compound & symmetry & system & functional & ionization energy [eV] \\
\hline
Cs1 F6 Ga1 Sr1 (10$\bar{1}$1) & No. 149 & from the bulk band edges & ML-HSE06 & 9.7 \\
CaVN2 & P21/c & (10-1) surface, from the bulk band edges & ML-r2SCAN & 2.9 \\
Li2 O6 Sr1 Ti2 (100) & No. 38 & from the bulk band edges & ML-r²SCAN+U & 5.1 \\
Ba2 In1 Se4 (001) & No. 2 & from the bulk band edges & ML-r²SCAN+rVV10 & 4.3 \\
Nb9VO25 & I-4 & (120) surface, from the bulk band edges & ML-HSE06 & 8.7 \\
C8H6BrNS2 (100) & P2_1, no. 4 & from the bulk band edges & ML-HSE06 & 5.7 \\
Na1 Np1 O5 P1 (110) & No. 15 & from the bulk band edges & ML-HSE06 & 6.5 \\
SrSO$_{3}$ (strontium sulfite) & No. 148 & (0001) face, from the bulk band edges & ML-HSE06 & 5.9 \\